Estimates for ideal, clean interfaces

When P63/mmc WS2(0001) on Pnma MgB4(100) is calculated with ML-predicted r2SCAN+rVV10, the work of separation W_sep is 0.5 J/m².

When the WSi2 (101)/MgPdF6 (0001) interface is calculated with ML-predicted r2SCAN+rVV10 (remark: this method failed a lab check: work of separation), the work of separation W_sep is 4.4 J/m².

When the HfH2 (112)/tetragonal MoO2 (101) interface is calculated with ML-predicted r2SCAN+rVV10, the work of separation W_sep is 2.8 J/m².

When the cubic SrZrO3 (100)/ZnAl2Te4 (100) interface is calculated with ML-predicted r2SCAN+rVV10, the work of separation W_sep is 0.4 J/m².

We ran ML-predicted r2SCAN+rVV10 on the RuO2 (100)/Fe3C (010) interface and found that its work of separation W_sep is 4.6 J/m².

We ran ML-predicted r2SCAN+rVV10 on the NdHg (111)/WSi2 (110) interface and found that its work of separation W_sep is 2.6 J/m².

We ran ML-predicted r2SCAN+rVV10 on the Ni3P (100)/Bi2OS2 (001) interface (remark: this method failed a lab check: work of separation) and found that its work of separation W_sep is 1.4 J/m².

We ran ML-predicted r2SCAN+rVV10 on the YTaO4 (001)/PbSb2O6 (10-12) interface and found that its work of separation W_sep is 1.5 J/m².

When the BaCu2Se2 (001)/Y6WO12 (10-11) interface is calculated with ML-predicted r2SCAN+rVV10, the work of separation W_sep is 1.6 J/m².

When Pm-3m TiTc(110) on P63/mmc GaSe(0001) is calculated with ML-predicted r2SCAN+rVV10 (remark: this method failed a lab check: work of separation), the work of separation W_sep is 1.1 J/m².

We ran ML-predicted r2SCAN+rVV10 on Ce(001) on LaPO4(010) (monazite structure) (remark: this method failed a lab check: a work of adhesion's change between two substrates) and found that its work of separation W_sep is 0.9 J/m².

We ran ML-predicted r2SCAN+rVV10 on the SiTe2 (10-10)/GaSb (110) interface (remark: this method failed a lab check: work of separation) and found that its work of separation W_sep is 0.5 J/m².